According to an ML model of the study of adsorption in HSE06+D4 (starting from r2SCAN's structures), the (100) surface of MnCo2Ta5 (Amm2) has an E_ads(H) from HSE06+D4 of -1.17 eV.
According to ML-r2SCAN+rVV10, Cu3Au(111) on PtSi(011) (MnP structure) (remark: this method failed a lab check) has a work of separation W_sep of 2.59 J/m^2.
At the ML-r2SCAN with HSE06 band edges level, V₃Pd in contact with GaAs(110) (remark: this method failed a lab check) shows a φ_Bn of 0.54 eV.
At the ML-r2SCAN+rVV10 level, amorphous Si64B36 at 1.911 g/cm³ (remark: a learned potential made the glass) shows an elastic modulus of 96 GPa.
At the ML-r2SCAN+rVV10 level, Si2PdSeO8 (Pnc2) shows a bulk elastic modulus of 55 GPa.
According to ML-hybrid DFT (HSE06), WMn₂Ba₃O₉ (P-3m1) has a predicted energy band gap of 0.27 eV.
According to ML-r2SCAN and r2SCAN+rVV10, Sn₃SrO₄ (Pm) has an ε_inf of 6.02.
At the ML-hybrid DFT (HSE06) level, TiAg₂GeS₄ (I-42m) shows a predicted energy band gap of 1.40 eV.
According to ML-r2SCAN+rVV10 with HSE06 band edges, the fcc Pt(100)/chalcopyrite AgAlTe₂(110) interface, lattice match 2 (remark: this method failed a lab check) has a φ_Bn of 1.04 eV.
According to ML-r2SCAN with HSE06 band edges, a Na vacancy in PaCaNaS₄ (Imma) (remark: further charges may be stable) has an acceptor ionization energy (0/−1) of 0.65 eV.
At the ML-BEEF-vdW, on RPBE's structures level, the (110) surface of NbSi₂ (Immm) shows an E_ads of CO (BEEF-vdW) of -1.40 eV.
At the ML-r2SCAN+rVV10 level, CdCeCl₆ (C2/m) shows a hole effective mass m_h* of 2.38 mₑ.
According to ML-DFT (r2SCAN), ordered CuI₀.₅Br₀.₅ (P3m1) has a ΔE_f of -0.26 eV per atom.
At the ML-DFT (r2SCAN) level, AgSrF6 (R-3) shows a static ε_r of 8.4.
According to ML-RPBE, the (031) surface of Ru₃Ni₃Nb₂ (Pmmm) has a H adsorption energy (RPBE) of -0.73 eV.
According to ML-DFT (r2SCAN), BiRuSc₄ (C2/c) has a predicted energy band gap of 0.00 eV.
According to ML-HSE06 + spin-orbit coupling, Zn0.1875Cd0.8125Se/In0.5Al0.5As on In0.375Al0.625As(001) (remark: this method failed a lab check) has a ΔE_c (In₀.₅Al₀.₅As relative to Zn₀.₁₈₇₅Cd₀.₈₁₂₅Se) of 0.59 eV.
According to ML-r2SCAN+rVV10 with HSE06 band edges, an Os(10-10) contact to 1L-WS₂ (remark: this method failed a lab check) has a φ_Bn of 0.86 eV.
According to ML-DFT (r2SCAN), Au₅Ti (P4/mmm) has a bulk elastic modulus of 150 GPa.
At the ML-r2SCAN+rVV10 level, the (331) surface of PtCeYb (Fm-3m) shows a work function Φ of 2.90 eV.
According to ML-r2SCAN+U and HSE06, Sr2Fe6Ni4Ge3O21 (P-1) has a static ε_r of 13.3.
At the ML-HSE06 + spin-orbit coupling level, the junction between Ga₀.₄₃₇₅In₀.₅₆₂₅As and GaSb₀.₁₂₅As₀.₈₇₅, strained to GaAs (001) (remark: this method failed a lab check) shows a ΔE_v (In₀.₅₆₂₅Ga₀.₄₃₇₅As relative to GaAs₀.₈₇₅Sb₀.₁₂₅) of -0.01 eV.
According to ML-r2SCAN with HSE06 band edges, a Ba vacancy in InAgBa₄O₆ (Cmcm) (under the most favorable growth conditions for the defect) (remark: further charges may be stable) has a ΔH_f (E_F = E_VBM + E_g/2) of 0.69 eV.
At the ML-hybrid DFT (HSE06) level, LaSi₂Ag₃Au₃ (P6₃/m) shows a predicted energy band gap of 0.00 eV.
At the ML-DFT (r2SCAN) level, AlBa₂IO₆ (Fm-3m) shows a hole effective mass m_h* of 1.56 mₑ.
At the ML-r2SCAN+rVV10 level, the cubic KCl(110)/cubic ZrOS(110) interface (remark: this method failed a lab check) shows a work of separation W_sep of 0.63 J/m^2.
According to ML-r2SCAN with hybrid band edges, amorphous Sc0.7Ta0.3O1.8 on 4H-SiC (remark: a learned potential made the glass; this method failed a lab check) has a conduction-band offset ΔE_c (Sc₀.₇Ta₀.₃O₁.₈ minus 4H-SiC) of 0.48 eV.
According to ML-r2SCAN+D3, amorphous Te-Ge-P (24 at.% Ge and 14 at.% P, balance Te) (remark: a learned potential made the glass) has an energy of formation per atom of 0.08 eV per atom.
At the ML-r2SCAN+rVV10 level, the (112) surface of Ga₄Sc₄La₂SiN₅ (I-4) shows an E_surf of 1.19 J/m^2.
According to ML-DFT (r2SCAN), amorphous Se-S-Sb (37 at.% S and 24 at.% Sb, balance Se) (remark: a learned potential made the glass) has a total dielectric constant (electronic + ionic) of 16.0.
According to ML-DFT (r2SCAN), Pt₃Si/a-HfSiO₄ (remark: a learned potential made the glass) has a rigid work of separation of 0.75 J/m^2.
According to ML-DFT (r2SCAN), Ni₃Sr₉Ba₃TeN₄ (P6₃/mmc) has a resistivity ρ at 300 K of 83 uOhm cm.